Machine-learning estimates, not calculations

| compound | space group | case | method | result |
|---|---|---|---|---|
| h-BN | - | nearest-neighbor pair of a V_B vacancy and W at a B site | ML-predicted HSE06 | binding energy for all-neutral constituents 5.97 eV |
| InGaZnO4 | P2/m | first-neighbour pair formed by La at a site normally held by Ga and one Li atom in place of a host In atom, an ordered alloy | estimated HSE06 | binding energy with pair and constituents neutral 0.87 eV |
| zinc-blende SiGe | - | H on the Si sublattice next to S on the Si sublattice, an ordered alloy | ML-HSE06 | binding energy of the 0 complex 1.28 eV |
| beta-Si3N4 | P63/m | Ti_Si-Si_i pair | estimated HSE06 | binding energy of the pair in charge state 0 1.81 eV |
| wurtzite GaN | - | C_Ga-Mo_Ga pair | estimated HSE06 | binding energy associated with C_Ga(+1) + Mo_Ga(0) → C_Ga–Mo_Ga(+1) 0.61 eV |
| hexagonal La2O3 | - | Na_La-Y_La complex | estimated HSE06 | binding energy for Na_La(0) + Y_La(0) → Na_La–Y_La(0) 0.35 eV |
| monoclinic ZrO2 | P21/c | complex of Ge on the Zr site and a Mo_Zr substitution | ML-estimated HSE06 | binding energy (positive if they attract) (Ge_Zr(0) + Mo_Zr(0) → Ge_Zr–Mo_Zr(0)) 0.11 eV |
| silicon | - | single Cr interstitial next to substitutional P on the Si site | surrogate HSE06 | binding energy (positive if they attract) (Fermi level at the conduction band's bottom) 0.16 eV |
| β-Ga₂O₃ | C2/m | vanadium at an interstitial site next to gallium-site iron | ML-predicted hybrid DFT (HSE06) | binding energy (positive if they attract) (Fe_Ga(0) + vanadium_i(+3) → Fe_Ga–vanadium_i(+3)) 0 eV |
| HfO2 | Pca21 | Al_Hf-K_i complex | ML-HSE06 | equilibrium binding energy at the host's own trapped hole's level 0.47 eV |
| CuAu-I ordered InGaAs2 | P-4m2 | Mn_In substitution next to substitutional Na on the Ga sublattice, an ordered alloy | ML-predicted HSE06 | binding energy (attraction positive) for Mn_In(0) + Na_Ga(-1) → Mn_In–Na_Ga(-1) 0.26 eV |
| wurtzite ZnO | - | interstitial Fe atom immediately neighbouring an interstitial Li atom | ML-predicted HSE06 | binding energy (positive if they attract) (Fermi level at the valence band's top) -1.11 eV |
| bulk 2H-WSe2 | - | Mo_W-Na_W complex | ML-predicted HSE06 | binding energy (positive if they attract) (Mo_W(0) + Na_W(0) → Mo_W–Na_W(0)) 0.14 eV |
| zinc-blende CdTe | - | Re occupying one Cd site and substitutional Al on the Cd site side by side | ML-predicted HSE06 | neutral complex dissociation energy 0.06 eV |
| α-Al2O3 | - | Zn on Al's site next to interstitial O | ML-predicted HSE06 | binding energy for all-neutral constituents 1.16 eV |
| zinc-blende ZnTe | - | Zn in place of one Te atom beside Ag on the Zn site | ML-predicted HSE06 | fixed-charge binding energy for Ag_Zn(-1) + Zn_Te(+2) → Ag_Zn–Zn_Te(+1) 1.13 eV |
| zircon-type HfSiO4 | - | vanadium interstitial complexed with an aluminum-on-hafnium substitution | ML-estimated HSE06 hybrid DFT | E_bind for neutral defects (> 0 is attractive) 5.42 eV |
| wurtzite AlN | P63mc | Ag on Al's site next to Ga on N's site | ML-estimated HSE06 | binding energy for all-neutral constituents 4.15 eV |
| bixbyite Sc2O3 | - | first-neighbour pair formed by Mo on the Sc sublattice and an interstitial O atom | ML-HSE06 | stabilization energy of the pair in Mo_Sc(0) + O_i(-2) → Mo_Sc–O_i(-2) 0.32 eV |
| bixbyite In2O3 | - | complex of Ge at an In site and a Be atom at an interstitial site | surrogate HSE06 | binding energy (positive if they attract) (Fermi level at mid-gap) -0.37 eV |
| antiferrodistortive SrTiO3 | - | Ga on the Ti sublattice immediately neighbouring substitutional Sb on the Sr site | surrogate HSE06 | energy gain upon Ga_Ti(-1) + Sb_Sr(+3) → Ga_Ti–Sb_Sr(+2) 0.28 eV |
| HfZrO4 | Pc | Ba in place of one Zr atom next to a Na atom at an interstitial site, an ordered alloy | ML-estimated HSE06 | binding energy in the neutral charge state 4.14 eV |
| rutile SnO2 | P42/mnm | Fe on Sn's site next to a vacancy of Sn | estimated HSE06 | reaction energy gain for Fe_Sn(0) + v_Sn(-3) → Fe_Sn–v_Sn(-3) 0.97 eV |
| cubic diamond (C) | - | S_C-Ni_i complex | estimated HSE06 | binding energy of the pair in charge state -2 2.51 eV |
| 4H-carborundum | - | B atom occupying a C lattice site paired with vanadium at an interstitial site | surrogate HSE06 | E$_b$ (($\mathrm{B_{C}}$–$\mathrm{vanadium_{i}}$)$^{0}$ formed from $\mathrm{B_{C}}^{-1}$ + $\mathrm{vanadium_{i}}^{+1}$, isolated defects minus complex) 1.15 eV |
| cubic Y2O3 | Ia-3 | Ca on Y's site next to interstitial vanadium (V, which isn't a vacancy) | ML-predicted HSE06 | binding energy for Ca_Y^- + vanadium_i^- → (Ca_Y-vanadium_i)^2- (energy cost of separating the pair) -0.07 eV |
| Cu2O | Pn-3m | N on O's site next to Sn on Cu's site | ML-predicted HSE06 | binding energy for N_O(-1) + Sn_Cu(+1) → N_O–Sn_Cu(0) 1.07 eV |
| zinc-blende InP | F-43m | interstitial K beside C substituting for P | ML-HSE06 | binding energy with the Fermi level at mid-gap 0.41 eV |
| litharge-type SnO | - | Sr_Sn substitutional defect in the first coordination shell of C at a site normally held by O | estimated HSE06 | neutral complex dissociation energy -0.14 eV |
| CaF2 | Fm-3m | Ge substituting for Ca immediately neighbouring Sn on the Ca sublattice | ML-HSE06 | binding energy of the neutral pair 0.79 eV |
| α-quartz SiO2 | P3221 | nearest-neighbor pair of a Li_i interstitial and Sc at a Si site | estimated HSE06 | neutral binding energy 7.43 eV |
| zinc-blende ZnS | F-43m | Sc_Zn-V_Zn pair | ML-predicted HSE06 | binding energy (positive if they attract) (Fermi level at the conduction band's bottom) 0.67 eV |